ML-r2SCAN and HSE06 predicts that SrCu(SeO3)2 (space group P21/c) has a static εr of 7.4.

ML-DFT-r2SCAN predicts that AlLa3O6 (space group Cmc21) has an isotopically pure average lattice thermal conductivity at 300 K (r2SCAN, BTE) of 3.09 W/(m·K).

ML-DFT-r2SCAN predicts that a neutral Ti vacancy defect in LiO2Ti (space group Cm) (Ti-rich conditions) has a ΔEf of 2.13 eV.

ML-DFT-r2SCAN gives the (100) CdGa16Y7 surface (space group Amm2) a specific surface energy of 1.06 J/m^2.

ML-DFT-r2SCAN predicts that HO5PPd (space group P-1) (remark: without LO-TO splitting) has a maximum zone-center phonon frequency (no LO-TO splitting) of 3344 cm-1.

ML-DFT-r2SCAN gives the (102) surface of Pt5InBi (space group P4/mmm) a specific surface energy of 1.21 J/m^2.

ML-DFT-r2SCAN predicts that amorphous Se89Sc11 oxynitride with 9% N (remark: a learned potential made the glass) has a ΔEf of -1.58 eV atom⁻¹.

ML-DFT-r2SCAN gives a neutral Co vacancy in CrCo7 (space group Fmmm) (Co-rich) a ΔEf of 1.68 eV.

ML-DFT-HSE06 predicts that the (130) O4RaSr3 surface (space group Cmmm) (from the bulk band edges) has an ionization potential of 4.01 eV.

ML-r2SCAN with HSE06 band edges gives Ag incorporated on the Ba sublattice in BaCuS3Y (space group Cmcm) (in the growth limit that most favours this defect) (remark: further charges may be stable) an energy of defect formation with the Fermi level at the gap centre of 0.44 eV.

ML-r2SCAN+rVV10 gives Sr2YSbSe5 (space group Cmc21) an electron effective mass of 0.37 m_e.

ML-r2SCAN with HSE06's shift predicts that amorphous Ge22As38Se24S16 (remark: a learned potential made the glass; this method failed a lab check) has an estimated Tauc bandgap Eg of 1.24 eV.

ML-DFT-r2SCAN predicts that the (112) Ge2HoRh2 surface (space group Pmma) has a work function Φ of 4.32 eV.

ML-DFT-HSE06 predicts that Ca4SnSr4Te9 (space group Cm) has an optical dielectric constant of 6.50.

ML-DFT-r2SCAN predicts that Al7Ga7SSiTe21 (space group P-1) has a rigidity modulus of 13.6 GPa.

ML-DFT-r2SCAN gives zirconium monoxide (space group P-62m) an orientation-averaged linear expansion coefficient α(300 K) of 6.6 10⁻⁶/K.

ML-r2SCAN+rVV10 and HSE06 predicts that BaO7Te2Ti (space group Ama2) has a static εr of 22.2.

ML-r2SCAN+rVV10 gives amorphous Al59As26Se15 (remark: a learned potential made the glass) a material density of 3.78 g/cm3.

ML-HSE06+SOC gives In0.75Ga0.25As/In0.5Al0.5As0.0625P0.9375 on GaAs0.6875Sb0.3125(001) (remark: this method failed a lab check) a barrier height for holes going from In0.75Ga0.25As to In0.5Al0.5As0.0625P0.9375 of 0.74 eV.

ML-r2SCAN+rVV10 gives Os(0001) on Ta2O5(111) (B-type pentoxide structure) (remark: this method failed a lab check) an interfacial work of separation of 1.42 J/m^2.

ML-r2SCAN with HSE06's shift predicts that amorphous (HfO2)0.611(Ta2O5)0.299(Al2O3)0.09 (remark: a learned potential made the glass; this method failed a lab check) has an estimated Tauc bandgap Eg of 4.89 eV.

ML-DFT-r2SCAN predicts that the (110) AlHf2Pd surface (space group P4/mmm) has a r²SCAN adsorption energy of H of -0.79 eV.

ML-DFT-r2SCAN predicts that CeO12Rb2Te3 (space group R-3m) has a hole effective mass of 2.78 m_e.

ML-DFT-r2SCAN predicts that amorphous SiO2/HfO2 with an oxide layer of 75% Sn and 25% Zr (remark: a learned potential made the glass; this method failed a lab check; the HfO2 is largely crystalline) has a change in threshold voltage of -0.057 V.

ML-r2SCAN with HSE06 band edges predicts that a NbAl3 contact to ZnO(000-1) (remark: this method failed a lab check) has a Schottky barrier Φn of -0.23 eV.

ML-DFT-r2SCAN gives Hg4Na2O4SSc2Se (space group Cm) a hole effective mass of 0.76 m_e.

ML-DFT-r2SCAN gives Y9MgAl4Pt25 (space group P-4m2) a rigidity modulus of 66 GPa.

ML-DFT-r2SCAN gives BaCuF6H2La (space group Pnma) an incompressibility of 58 GPa.

ML-r2SCAN+rVV10 with HSE06 band edges gives ML BiOCl in contact with WSi2(110) (remark: this method failed a lab check) a Schottky barrier Φn of -0.42 eV.

ML-DFT-r2SCAN predicts that amorphous As98Sr2 oxynitride with 19% N (remark: a learned potential made the glass) has an estimated electronic band gap taking tail states into account of 2.57 eV.

ML-DFT-r2SCAN predicts that CdHLi3O7V2 (space group R-3) (temp. 300 K) has a κL (isotopically pure) of 3.4 W/(m·K).

ML-r2SCAN+rVV10 predicts that rhombohedral Bi3Se4(0001) on a hexagonal BaNiO3(10-10) substrate (remark: this method failed a lab check) has an interfacial work of separation of 0.31 J/m^2.